Task: estimate the ML-r2SCAN meta-GGA result for Co2Nb2Au (space group I4/mmm, tetragonal).
Answer: bare plasma frequency ωpl 3.55 eV